Machine-learning estimates, not calculations

HfZrO4 (space group Pc), Ga on Hf's site next to P on Hf's site, an ordered alloy
functional: ML-predicted HSE06
remark: shallow levels aren't counted
transition level above valence band (+1/0): 0.78 eV

θ-Al2O3, Br_O-Mn_i complex
functional: estimated HSE06
E_B (neutral): 0.98 eV

wurtzite AlN, Fe_Al-Mn_Al complex
functional: ML-estimated HSE06
fixed-charge binding energy for Fe_Al(-1) + Mn_Al(-1) → Fe_Al–Mn_Al(-2): -0.37 eV

cubic diamond (carbon), substitutional vanadium neighboring substitutional S
functional: ML-estimated HSE
association energy (Fermi level at the conduction band minimum, energy cost of separating the pair): 1.81 eV

wurtzite ZnO, vacancy-mediated Te_O (V_O partner) in charge state +2
functional: surrogate HSE06
kinetic barrier to long-range diffusion: 2.15 eV

polar orthorhombic HfO2, one Nb atom in place of a host Hf atom adjacent to Sn substituting for Hf
functional: ML-estimated HSE06
remark: shallow levels aren't counted
energy of the 0/-1 transition above the valence band top: 4.54 eV

diamond-cubic Ge (space group Fd-3m), substitutional Bi on the Ge site immediately neighbouring the Be interstitial
functional: ML-HSE06
binding energy of the complex formed via Bi_Ge(+1) + Be_i(0) → Bi_Ge–Be_i(+1): 0.44 eV

4H-SiC, Si on C's site next to a vacancy of Si
functional: ML-estimated HSE06
remark: shallow levels aren't counted
transition level above valence band (+3/+2): 0.02 eV

α-quartz SiO2, P substituting for Si immediately neighbouring the Fe_Si substitutional defect
functional: ML-estimated HSE06
complex binding energy with E_F at the conduction band's bottom: -0.04 eV

LiTaO3, interstitial Si, q = +4, rhombohedral
functional: estimated r2SCAN
hopping barrier for long-range diffusion: 2.46 eV

Cu2O (space group Pn-3m), Br_int in the -1 charge state, cuprite
functional: surrogate HSE06
long-range migration barrier: 0.28 eV

c-Si, nearest-neighbor pair of a N atom at an interstitial site and Pt on the Si site
functional: ML-estimated HSE06
equilibrium binding energy at mid-gap: 1.47 eV

β-Ga2O3, 1NN complex of an extra Na atom between lattice sites with N at a site normally held by O
functional: ML-predicted HSE06
E_B (neutral): 2.24 eV

wurtzite GaN, Ag on Ga's site next to C on Ga's site
functional: ML-estimated HSE06
remark: shallow levels aren't counted
ε(0/-1) − E_V: 1.45 eV

In2O3, Ti(i)(+2), bixbyite
functional: ML-estimated r2SCAN
energy barrier for diffusion (excluding formation): 1.53 eV

rutile GeO2, gallium replacing a germanium atom paired with lanthanum replacing a germanium atom
functional: ML-HSE06
remark: shallow levels aren't counted
thermodynamic charge transition level (-1/-2) from the valence band: 1.52 eV

rutile SnO2 (space group P42/mnm), 1NN complex of the Br_O substitutional defect with Sc at a site normally held by Sn
functional: ML-HSE06
remark: shallow levels aren't counted
+1/0 level, VBM-referenced: 0.84 eV

GaSb, Ti in interstitial configuration [+2], zinc-blende
functional: estimated r2SCAN
kinetic barrier to long-range diffusion: 1.25 eV

zinc-blende CdTe (space group F-43m), nearest-neighbour configuration of Al at a site normally held by Cd and the W-on-Cd substitution
functional: surrogate HSE06
energy released by the reaction Al_Cd(+1) + W_Cd(0) → Al_Cd–W_Cd(+1): 0.1 eV

C-type Sc2O3, C on O's site next to a vacancy of Sc
functional: ML-HSE06
remark: shallow levels aren't counted
E(+5/+3) − E_VBM: 1.5 eV

baddeleyite (ZrO2), nearest-neighbor pair of substitutional tungsten on the zirconium sublattice and magnesium on the zirconium site
functional: ML-estimated HSE06
equilibrium binding energy at mid-gap: 1.09 eV

hexagonal La2O3, C on the O site paired with Y substituting for La
functional: ML-HSE06
remark: shallow levels aren't counted
0/-1 level, VBM-referenced: 3.24 eV

alpha-SnO (space group P4/nmm), C on O's site next to a vacancy of Sn
functional: ML-predicted HSE06
remark: shallow levels aren't counted
energy of the +4/+3 transition below the conduction band bottom: 0.37 eV

ZnSe, -1 state of La on the Zn site paired with a Zn vacancy, zinc-blende
functional: surrogate HSE06
kinetic barrier to long-range diffusion: 1.82 eV